ML-HSE06 predicts that ScAlSe3 (P21/m) has an estimated Eg of 2.1 eV.
ML-r2SCAN gives Ti5ScC4 (C2/m) a bulk elastic modulus of 168 GPa.
ML-HSEsol gives ordered GaAgTe1.5S0.5 (Iba2) an estimated Eg of 1.1 eV.
ML-r2SCAN+rVV10 gives glassy Lu0.64Zr0.36O1.68 (remark: a learned potential made the glass) a density of 7.9 g/cm3.